{"formula": "VSn2/InGaP2(110) Schottky contact", "xc": "ML-DFT (r2SCAN)", "interface energy [J/m²]": 0.72}
{"formula": "Y3Ge5/BAs(110) Schottky contact", "xc": "ML-DFT (r2SCAN)", "interface energy [J/m²]": 0.11}
{"formula": "Er3Si5/GaSb(110) Schottky contact", "xc": "ML-DFT (r2SCAN)", "interface energy [J/m²]": 0.15}
{"formula": "Gd3Si5/3C-SiC(001) Schottky contact", "xc": "ML-DFT (r2SCAN)", "interface energy [J/m²]": 1.88}
{"formula": "VIr3/Si(001) Schottky contact, with interfacial N", "xc": "ML-DFT (r2SCAN)", "interface energy [J/m²]": -0.23}
{"formula": "Eu/β-Ga2O3(001) Schottky contact", "xc": "ML-DFT (r2SCAN)", "interface energy [J/m²]": -4.89}
{"formula": "Ti5Sn3/diamond(110) Schottky contact", "xc": "ML-DFT (r2SCAN)", "interface energy [J/m²]": 2.73}
{"formula": "Ca2In/4H-SiC(000-1) Schottky contact", "xc": "ML-DFT (r2SCAN)", "interface energy [J/m²]": 1.41}